formula  space group  functional  bulk modulus [GPa]
Sn2AlIn2Li2As  #44  ML-r²SCAN  46.5
NbAs  P-6m2  ML-r²SCAN  168
Zr15AgBa16O48  #1  ML-r²SCAN  142
Eu2Te12W3I22  #5  ML-r2SCAN+rVV10  12.9
ZrHfCl8  #3  ML-r2SCAN+rVV10  14.4
C16H18CuN10  #2  ML-r2SCAN+rVV10  14.2
ZrTiSn2Sb2  P4mm  ML-r²SCAN  93
Y2PbO4  #62  ML-r²SCAN  110
YSc3AlRh3Se12  Cmcm  ML-r2SCAN+rVV10  74
KLi4In2P5Pd2Rh4  P4/nmm  ML-r2SCAN+rVV10  71
AlSb4O9  #85  ML-r2SCAN+U  83
AgNb2C  #194  ML-r²SCAN  173
ZrCr(FeO4)2  Pca21  ML-r2SCAN+U  155
Ga4Pd2Ni13W  #83  ML-r²SCAN  212
Er6GaSe2S3  P4mm  ML-r²SCAN  89
Th2BiY2SbO2NH  #25  ML-r²SCAN  88